Surrogate-model predictions

{"compound": "orthorhombic SrSn (001) grown on orthorhombic InI (001)", "method": "surrogate r2SCAN+rVV10", "remark": "this method failed a lab check: work of separation", "work of separation [J/m2]": 1}
{"compound": "TiN (001) on ZrSi2 (001)", "method": "surrogate r2SCAN+rVV10", "remark": "this method has passed no lab check, and failed one on pairs that react", "work of separation [J/m2]": 1.8}
{"compound": "cubic BaNbO3 (100) grown on cubic MgAu (100)", "method": "surrogate r2SCAN+rVV10", "work of separation [J/m2]": 1.4}
{"compound": "P63/mmc Sr(0001) on R-3c Al2O3(0001)", "method": "surrogate r2SCAN+rVV10", "remark": "this method failed a lab check: work of separation", "work of separation [J/m2]": 1.9}
{"compound": "cubic Pd3Sn (111) grown on TiSi2 (010) (Fddd)", "method": "surrogate r2SCAN+rVV10", "work of separation [J/m2]": 3.1}
{"compound": "CuAu (101) on IrO2 (110)", "method": "surrogate r2SCAN+rVV10", "remark": "this method has passed no lab check, and failed one on pairs that react", "work of separation [J/m2]": 1.9}
{"compound": "D03 Fe3Si (111) grown on cubic TiIr3 (111)", "method": "surrogate r2SCAN+rVV10", "work of separation [J/m2]": 4.7}
{"compound": "I4/mmm NbGa3(101) on I4/mmm CaO2(001)", "method": "surrogate r2SCAN+rVV10", "remark": "this method failed a lab check: work of separation", "work of separation [J/m2]": 5.2}
{"compound": "cubic AuZn (100) grown on hexagonal GaN (10-10)", "method": "surrogate r2SCAN+rVV10", "remark": "this method failed a lab check: work of separation", "work of separation [J/m2]": 2.3}
{"compound": "L12 Ni3Si (111) grown on fcc Co (100)", "method": "surrogate r2SCAN+rVV10", "work of separation [J/m2]": 4.3}
{"compound": "orthorhombic Ag2SeO4 (011) grown on cubic Li2S (110)", "method": "surrogate r2SCAN+rVV10", "work of separation [J/m2]": 1.3}
{"compound": "hexagonal NbB2 (11-20) grown on orthorhombic SrCaSn (100)", "method": "surrogate r2SCAN+rVV10", "remark": "this method failed a lab check: work of separation", "work of separation [J/m2]": 1.8}
{"compound": "C2/m Ni3Sn4(100) on P41212 MgAs4(101)", "method": "surrogate r2SCAN+rVV10", "remark": "this method failed a lab check: work of separation", "work of separation [J/m2]": 1.4}
{"compound": "orthorhombic Nb2C (201) grown on hexagonal Tm (0001)", "method": "surrogate r2SCAN+rVV10", "work of separation [J/m2]": 3.7}
{"compound": "D0a TaNi3 (100) grown on tetragonal FeNi (101)", "method": "surrogate r2SCAN+rVV10", "work of separation [J/m2]": 5.1}
{"compound": "rock-salt NdSb (100) grown on rhombohedral TlBiTe2 (10-14)", "method": "surrogate r2SCAN+rVV10", "remark": "this method failed a lab check: work of separation", "work of separation [J/m2]": 0.9}
{"compound": "R-3m Bi2Te2S(0001) on P-3m1 Ag2BaS2(0001)", "method": "surrogate r2SCAN+rVV10", "work of separation [J/m2]": 0.6}
{"compound": "orthorhombic Hf3AlN (001) grown on cubic GaN (111)B", "method": "surrogate r2SCAN+rVV10", "remark": "this method failed a lab check: work of separation", "work of separation [J/m2]": 4}
{"compound": "tetragonal Zr5Te4 (100) grown on orthorhombic ScAlN2 (010) [wurtzite (10-10)]", "method": "surrogate r2SCAN+rVV10", "remark": "this method failed a lab check: work of separation", "work of separation [J/m2]": 0.7}
{"compound": "perovskite LaRhO3 (110) grown on monoclinic ScAl3N4 (010) [wurtzite (11-20)]", "method": "surrogate r2SCAN+rVV10", "work of separation [J/m2]": 2.1}
{"compound": "cubic AuZn (111) grown on orthorhombic BaTiO3 (010)", "method": "surrogate r2SCAN+rVV10", "remark": "this method failed a lab check: work of separation", "work of separation [J/m2]": 1}
{"compound": "Pnma Nb2C(011) on P4/mmm MnIr(112)", "method": "surrogate r2SCAN+rVV10", "work of separation [J/m2]": 3.5}
{"compound": "Pmn21 WTe2(001) on Pm-3m ThTe(110)", "method": "surrogate r2SCAN+rVV10", "work of separation [J/m2]": 0.9}
{"compound": "hexagonal Ta3AlC2 (0001) grown on α-GaGeTe (0001)", "method": "surrogate r2SCAN+rVV10", "remark": "this method failed a lab check: work of separation", "work of separation [J/m2]": 1.3}
{"compound": "tetragonal CoSn2 (100) grown on orthorhombic MgB7 (001)", "method": "surrogate r2SCAN+rVV10", "remark": "this method failed a lab check: work of separation", "work of separation [J/m2]": 2.2}
{"compound": "tetragonal Cu2S (100) grown on half-Heusler LiZnP (110)", "method": "surrogate r2SCAN+rVV10", "work of separation [J/m2]": 0.8}
{"compound": "cubic Ca (111) grown on AlB2-type ThNi2 (10-10)", "method": "surrogate r2SCAN+rVV10", "work of separation [J/m2]": 2.8}
{"compound": "orthorhombic Ni2Ge (001) grown on cubic YPt3 (111)", "method": "surrogate r2SCAN+rVV10", "work of separation [J/m2]": 3.5}
{"compound": "orthorhombic SrCO3 (101) grown on ferroelectric orthorhombic ZrO2 (100)", "method": "surrogate r2SCAN+rVV10", "work of separation [J/m2]": 1.1}
{"compound": "P63/mmc Nb2GaC(10-10) on R-3m BaSiF6(11-20)", "method": "surrogate r2SCAN+rVV10", "remark": "this method failed a lab check: work of separation", "work of separation [J/m2]": 0.3}
{"compound": "cubic TiIr3 (100) grown on fcc Ni (111)", "method": "surrogate r2SCAN+rVV10", "work of separation [J/m2]": 5.2}
{"compound": "cubic TiW (100) [bcc (100)] grown on cubic CoSi2 (111)", "method": "surrogate r2SCAN+rVV10", "work of separation [J/m2]": 4.3}